Estimated by a model fitted to DFT

| crystal | method | remark | ideal work of separation [J/m2] |
|---|---|---|---|
| B2 HoMg(110)/CsCl-type NdCd(111) | ML-r2SCAN+rVV10 | - | 1.98 |
| cubic CaS(100)/cubic Mg2Ge(111) | ML-r2SCAN+rVV10 | - | 0.76 |
| orthorhombic CuTe(001)/tetragonal La2O2Te(101) | ML-r2SCAN+rVV10 | this method failed a lab check: work of separation | 0.46 |
| hexagonal Ti(10-11)/rocksaline MgMoN2(0001) | ML-r2SCAN+rVV10 | this method failed a lab check: work of separation | 3.63 |
| P63/mcm Sc5Ge3(10-11) on I4/mmm La2BiO2(103) | ML-r2SCAN+rVV10 | - | 1.62 |
| tetragonal ZrH2(112)/face-centered cubic Ag(100) | ML-r2SCAN+rVV10 | - | 1.94 |
| tetragonal Ti2N(110)/cubic LaSb(100) | ML-r2SCAN+rVV10 | - | 1.87 |
| monoclinic Sr2Ru3O10(10-1)/orthorhombic LaRh(010) | ML-r2SCAN+rVV10 | - | 4.08 |
| F-43m InP(110) on Pnma Na2S5(110) | ML-r2SCAN+rVV10 | - | 0.39 |
| cubic Laves phase ScNi2(100)/bcc Nb(100) | ML-r2SCAN+rVV10 | - | 4.5 |
| L21 Co2MnSn(100)/kesterite Cu2ZnGeTe4(001) | ML-r2SCAN+rVV10 | this method failed a lab check: work of separation | 2.45 |
| cubic HoTl(110)/rhombohedral RbSmO2(0001) | ML-r2SCAN+rVV10 | this method failed a lab check: work of separation | 0.39 |
| hexagonal BaAg5(0001)/trigonal Ni2In3(0001) | ML-r2SCAN+rVV10 | - | 1.86 |
| monoclinic Co2Al9(001)/tetragonal TiAl(110) | ML-r2SCAN+rVV10 | - | 3.81 |
| P6/mmm AlB2(10-11) on Fm-3m PbSe(111) | ML-r2SCAN+rVV10 | this method failed a lab check: work of separation | 0.38 |
| fcc Pt(111)/TiSi2(010) (Fddd) | ML-r2SCAN+rVV10 | - | 5.02 |